| compound | space group | system | functional | remark | result |
|---|---|---|---|---|---|
| orthorhombic Sr₅Mg₂Cd₂In₂ | Fmm2 | (100) facet | an ML model of the study of adsorption in HSE06 (starting from r2SCAN's structures) | - | energy of oxygen adsorption with the Heyd–Scuseria–Ernzerhof (HSE06) functional -2.25 eV |
| monoclinic Al₂SeS₂ | C2/m | - | ML-HSE06 | - | estimated bandgap energy 2.72 eV |
| monoclinic Ag₂CdGeSe₃S | Cm | (001) facet | ML-r2SCAN+rVV10 | - | surface energy per unit area 0.41 J/m² |
| CsCuZnSe2 | Cmme | - | ML-r2SCAN+rVV10 | - | conduction-band effective mass 0.43 m0 |
| tetragonal Mg₂SiO₄ | I4/mmm | - | ML-HSE06 | - | high-frequency dielectric constant 3.10 |
| TaZnBiWOx glass (Ta:Zn:Bi:W = 56:28:10:6) | - | - | ML-r2SCAN with HSE06's shift | a learned potential made the glass; this method failed a lab check | estimated Tauc gap 4.36 eV |
| Fe2P-type BaI₂ | - | (11-22) facet | ML-r2SCAN+rVV10 | - | surface energy per unit area 0.33 J/m² |
| SrZrO₃/Ba₀.₅Sr₀.₅Sn₀.₂₅Ti₀.₇₅O₃ heterostructure on a (001) Sr₀.₅Pb₀.₅Hf₀.₂₅Sn₀.₇₅O₃ substrate | - | - | an ML model of a dielectric-dependent hybrid+SOC | this method failed a lab check | conduction band offset of Ba₀.₅Sr₀.₅Sn₀.₂₅Ti₀.₇₅O₃ with respect to SrZrO₃ -1.82 eV |
| hexagonal Mg₄HgSiB₄ | P-6m2 | - | ML-r2SCAN, quasi-harmonic to first order | - | mean linear thermal expansion coefficient at 300 K from r2SCAN 14.4 ×10⁻⁶ K⁻¹ |
| RbLi3S2 | Fd-3m | - | ML-r2SCAN | - | conduction-band effective mass 0.41 m0 |
| tetragonal SrWMnP₂ | I-4m2 | (100) facet | ML-r2SCAN | - | E_vac − E_F 3.61 eV |
| YB₁₂(110) contact on SrCN₂(01-12) | - | - | ML-r2SCAN+rVV10 with HSE06 band edges | this method failed a lab check | Schottky barrier Φ_n 1.52 eV |
| a-Al₀.₇Ti₀.₃O₁.₂N₀.₃/Ge interface | - | - | ML-r2SCAN with hybrid band edges | a learned potential made the glass; this method failed a lab check | ΔE_c (Al₀.₇Ti₀.₃O₁.₂N₀.₃ relative to Ge) 1.62 eV |
| tetragonal ScTe₄ | P4/mcc | - | ML-HSE06 | - | estimated bandgap energy 0.00 eV |
| amorphous Ba50Zr26Si24 oxide | - | - | ML-r2SCAN | a learned potential made the glass | low-frequency dielectric constant 14.2 |
| Ge₀.₁₈₇₅Si₀.₈₁₂₅/In₀.₃₇₅Al₀.₂₅Ga₀.₃₇₅As₀.₅₆₂₅P₀.₄₃₇₅ heterostructure on a (001) Si₀.₂₅Ge₀.₇₅ substrate | - | - | ML-HSE06+SOC | this method failed a lab check | conduction band offset of In₀.₃₇₅Al₀.₂₅Ga₀.₃₇₅As₀.₅₆₂₅P₀.₄₃₇₅ with respect to Si₀.₈₁₂₅Ge₀.₁₈₇₅ 0.60 eV |
| Hf on InGaAs2(001) | - | - | ML-r2SCAN | - | γ_int -0.75 J/m² |
| BTiAlOx glass (B:Ti:Al = 40:38:22) | - | - | ML-r2SCAN | a learned potential made the glass | low-frequency dielectric constant 10.9 |
| hexagonal BaBeB₄O₈ | P6₃mc | - | ML-r2SCAN | - | estimated bandgap energy 7.12 eV |
| R-3m SrCN2(11-20) on Pnnm FeAs2(101) | - | - | ML-r2SCAN+rVV10 | this method failed a lab check | work of separation W_sep 0.76 J/m² |
| SrRuCuGa | C2/c | - | ML-r2SCAN | - | estimated bandgap energy 0.00 eV |
| Sc6LaTi7N14 | R-3 | (3-1-24) surface | ML-r2SCAN | - | E_vac − E_F 2.15 eV |
| monoclinic RbSrTiNbO₆ | Cm | (010) facet | ML-r2SCAN | - | surface energy per unit area 1.05 J/m² |
| monoclinic Sr₃Li₂Ca₂In₅Ag₃Te₁₅ | P2₁/m | - | ML-r2SCAN+rVV10 | - | effective mass (holes) 0.64 m0 |
| cubic Sr₃Pd₆Sn₂ | Im-3m | - | ML-r2SCAN, quasi-harmonic to first order | - | mean linear thermal expansion coefficient at 300 K from r2SCAN 16.5 ×10⁻⁶ K⁻¹ |
| monoclinic SrTiO₂(TeO₃) | P2₁/c | - | ML-r2SCAN | - | high-frequency dielectric constant 4.29 |
| IrP2 | P21/c | Ge on P's site | ML-r2SCAN with HSE06 band edges | further charges may be stable | (0/−) CTL above the VBM 0.00 eV |
| tetragonal Cs₂TlMoCl₃F₃ | I-4m2 | - | ML-HSE06 | - | high-frequency dielectric constant 2.89 |
| monoclinic Rb₂CO₃ | P2₁/c | (102) facet, from the bulk band edges | ML-HSE06 | - | ionisation energy 4.85 eV |
| tetragonal Y₂MgSiC | P4/mmm | - | ML-r2SCAN | - | estimated bandgap energy 0.00 eV |
| tetragonal Co₇GaN₂ | P4/mmm | - | ML-r2SCAN | - | incompressibility 227 GPa |
| Mg3In13GaGe3As20 | Pmma | - | ML-r2SCAN | - | modulus of elasticity in shear 29.9 GPa |